These calculated values have been blurred a little, so none is exact

We ran approximate r2SCAN on the interstitial Ca atom [+2] in zinc-blende GaAs and found that its activation energy for migration (in all three dimensions) is 1.21 eV.
We ran approximate HSE06 on gallium on the indium site next to a nitrogen atom occupying an oxygen site in bixbyite In2O3 and found that its stabilization energy of the pair in Ga_In(0) + N_O(+3) → Ga_In–N_O(+3) is 1.27 eV.
When Ca at a Ga site paired with a Ge_Ga substitution in β-Ga2O3 [C2/m] is calculated with approximate HSE06, the reaction energy gain for Ca_Ga(0) + Ge_Ga(+1) → Ca_Ga–Ge_Ga(+1) is -0.01 eV.
When B atom at an interstitial site in fluorite-type CoSi2 is calculated with approximate r2SCAN (remark: The final single points moved r2SCAN's barrier by -0.30 eV, so it depends on the k-points, or on which electronic state a run finds; In r2SCAN a form with the displaced host atom further from the guest, or the host further rearranged, lies up to 0.7 eV below the lowest compact form), the kinetic barrier to long-range diffusion (in all three dimensions) is 1.57 eV.
When a single F atom replacing O as a nearest neighbour of Ti on the Al sublattice in sapphire (Al2O3) is calculated with approximate HSE06, the charge-neutral pair binding energy is 2.26 eV.
We ran approximate HSE06 on the P_Si-Sn_Si complex in α-quartz SiO2 [P3221] (remark: the host may rearrange around P_Si–Sn_Si(-1)) and found that its charge-conserving binding energy for P_Si(-1) + Sn_Si(0) → P_Si–Sn_Si(-1) is 2.05 eV.
We ran approximate HSE06 on W on the Hf site beside Ca in place of one Hf atom in monoclinic HfO2 and found that its binding energy (positive if they attract) (Ca_Hf(-2) + W_Hf(-1) → Ca_Hf–W_Hf(-3)) is 0.13 eV.
When the Ga_Hf-La_Zr pair in HfZrO4 [Pc] (an ordered alloy) is calculated with approximate HSE06 (remark: the host may rearrange around Ga_Hf–La_Zr(0)), the energy released by the reaction Ga_Hf(0) + La_Zr(0) → Ga_Hf–La_Zr(0) is 1.48 eV.
When interstitial vanadium diffusion in bixbyite scandium oxide (doubly positive, unpaired electrons: 3) is calculated with approximate r²SCAN, the migration barrier (in all three dimensions) is 2.34 eV.
We ran approximate HSE06 on the nearest-neighbour configuration of N substituting for O and an empty La lattice site in hexagonal La2O3 [P-3m1] and found that its ε(+2/+1) above the valence band maximum is 2.13 eV.
We ran approximate HSE06 on a N vacancy beside a C_Si substitution in β-Si3N4 (remark: C_Si–v_N can rearrange into a lower defect) and found that its transition level for 0/-1 relative to the VBM is 3.34 eV.
When the nearest-neighbour pair of the Co interstitial and the Al-on-Si substitution in silicon is calculated with approximate HSE06, the equilibrium binding energy at the valence band's top is 0.81 eV.
We ran approximate HSE06 on an O_P substitution next to an In vacancy in zinc-blende InP [F-43m] (remark: O_P–v_In(+4) can rearrange into a lower defect; the host may rearrange around O_P–v_In(+4); O_P–v_In(+2) can rearrange into a lower defect; O_P–v_In can rearrange into a lower defect; the host may rearrange around O_P–v_In(+2); at or just beyond a band edge in HSE06) and found that its thermodynamic charge transition level (+4/+2) from the valence band is -0.61 eV.
We ran approximate HSE06 on a complex of N on the C site and substitutional S on the C sublattice in 4H-SiC and found that its binding energy associated with N_C(+1) + S_C(+1) → N_C–S_C(+2) is -0.4 eV.
We ran approximate HSE06 on substitutional Cl on the O site adjacent to Sc on the Zr sublattice in monoclinic ZrO2 and found that its transition level below conduction band (+2/0) is 4.62 eV.
When the +1 state of interstitially diffusing In in bulk hexagonal BN is calculated with approximate r2SCAN, the kinetic barrier to long-range diffusion (within the (0 0 1) plane) is 0.1 eV.
We ran approximate HSE06 on Zn on Ga's site next to interstitial H in InGaZnO4 [P2/m] (an ordered alloy) and found that its thermodynamic +1/0 level above the valence band is -0.43 eV.
When the nearest-neighbour configuration of one Be atom in place of a host Ga atom and In on the Ga sublattice in wurtzite GaN is calculated with approximate HSE06, the pair binding energy at total charge -1 is 0.12 eV.
We ran approximate HSE06 on the first-neighbour pair formed by substitutional Ta on the Mo site and a vacant Mo site in bulk 2H-MoS2 (remark: Ta_Mo–v_Mo(-3) may not be converged) and found that its stabilization energy of the pair in Ta_Mo(-1) + v_Mo(-2) → Ta_Mo–v_Mo(-3) is -0.62 eV.
When the Ar interstitial carrying total charge 0 in Cu2O [Pn-3m] (cuprite) is calculated with approximate r2SCAN, the migration barrier (in all three dimensions) is 0.24 eV.
When Ca occupying one Al site in the first coordination shell of B on the Al sublattice in wurtzite AlN [P63mc] is calculated with approximate HSE06, the binding energy (positive if they attract) (B_Al(+1) + Ca_Al(0) → B_Al–Ca_Al(+1)) is 0.99 eV.
When substitutional N on the O site and N at a site normally held by O on neighbouring sites in ZrSiO4 [I41/amd] is calculated with approximate HSE06 (remark: N_O–N_O(+4) may not be converged; the host may rearrange around N_O–N_O(+3); the host may rearrange around N_O–N_O(+4)), the ε(+4/+3) − E_V is 0.73 eV.
We ran approximate HSE06 on the nearest-neighbour configuration of substitutional Al on the Sn site and one Ga atom in place of a host Sn atom in rutile SnO2 [P42/mnm] and found that its reaction energy gain for Al_Sn(0) + Ga_Sn(-1) → Al_Sn–Ga_Sn(-1) is 0.35 eV.
We ran approximate HSE06 on a complex of La in place of one Ca atom and a La atom occupying a Ca site in CaF2 [Fm-3m] (remark: the host may rearrange around La_Ca–La_Ca(-2); the host may rearrange around La_Ca(-2); some electrons of La_Ca(-2) may be the host's own; a lower state of La_Ca(-2) may be missing) and found that its binding energy when E_F lies at the conduction band's bottom is 0.33 eV.